A C_{N} center in B1 AlN (in the growth that favours it most) was studied in ML-r2SCAN with HSE06 band edges (remark: further charges may be stable), where its formation energy with the Fermi level at midgap equals 0.17 eV.

Within ML-r²SCAN, a dilute Ba solute in fcc Pd is found to have an enthalpy of solution from the pure element of 0.56 eV.

A N_{O} center in CaMgSi2O6 in C2/c was studied in ML-r2SCAN with HSE06 band edges (remark: further charges may be stable), where its acceptor ionization energy (0/-1) equals 2.54 eV.

Within ML-HSE06 + spin-orbit coupling, the junction between GaAs0.75Sb0.25 and In0.3125Ga0.6875P, coherently strained to (110)-oriented In0.625Al0.375As (remark: this method failed a lab check) is found to have a valence band discontinuity ΔEv (positive if higher in the first layer) of 0.48 eV.

Within ML-HSE06 + spin-orbit coupling, the junction between AlAs0.9375Sb0.0625 and aluminum antimonide, coherently strained to (001)-oriented AlP0.75Sb0.25 (remark: this method failed a lab check) is found to have a valence band discontinuity ΔEv (positive if higher in the first layer) of -1.12 eV.

Within ML-r2SCAN+rVV10 with HSE06 band edges, a hexagonal manganese arsenide (10-10)/tetragonal barium ditelluride (100) Schottky contact (remark: this method failed a lab check) is found to have an n-type SBH of 0.94 eV.

A Cl_{Se} center in AlSiSe3 in P-31m (in the growth that favours it most) was studied in ML-r2SCAN+rVV10 with HSE06 band edges (remark: further charges may be stable), where its formation energy with the Fermi level at midgap equals 0.91 eV.

Ta2V4O9 in P-3c1 (at 300 K) was studied in ML-r²SCAN, where its isotopically pure κph equals 11.6 W/m-K.

Within ML-r2SCAN+rVV10, amorphous S25P5Se70 (remark: a learned potential made the glass) is found to have a formation energy E_f of 0.08 eV/atom.

Within ML-r2SCAN+rVV10, a Ta5Se8(001) slab in Pmma is found to have a WF of 5.02 eV.

YTe2 in P4/nmm was studied in ML-r2SCAN+rVV10, where its shear modulus μ equals 27.5 GPa.

copper dialuminide/boron arsenide (001) was studied in ML-r²SCAN, where its specific interfacial energy equals 0.99 J/m^2.

Within an ML model of a dielectric-dependent hybrid + spin-orbit coupling, the junction between yttrium scandate and La0.5Bi0.5In0.5Y0.5O3, coherently strained to (001)-oriented SrSnO3 (remark: this method failed a lab check) is found to have a valence band discontinuity ΔEv (positive if higher in the first layer) of -0.69 eV.

The (103) surface of Fe3Al in I4/mmm was studied in ML-r²SCAN, where its surface energy γ equals 2.30 J/m^2.

Within ML-HSE06, Ca2Pt4Ga3 in P21/c is found to have a predicted Eg of 0.00 eV.

Within ML-r²SCAN, Sr3TaSb3O in Pnma is found to have a conduction-band effective mass of 0.84 mₑ.